Machine-learning estimates, not calculations

MgB$_2$(10-11)/Ni$_2$Si(001); ML-r2SCAN+rVV10; interfacial work of separation: 3.05 J m-2
I4/mmm ZrAl3(001) on Pm-3m NdZn(110); ML-r2SCAN+rVV10; interfacial work of separation: 2.34 J m-2